Machine-learning estimates for materials that may not exist:

Task: estimate the ML-r²SCAN result for Ga1 Li3 Pd2 (I41/amd, no. 141) (remark: probably metallic, and in good metals electrons carry most of the heat).
Answer: minimum lattice contribution to the thermal conductivity 0.83 W m⁻¹ K⁻¹

Q: What does ML-r²SCAN give for Pd1 Ti4 Zr1 (P4/mmm, no. 123) (remark: probably metallic, and in good metals electrons carry most of the heat)?
A: The minimum lattice contribution to the thermal conductivity is 0.89 W m⁻¹ K⁻¹.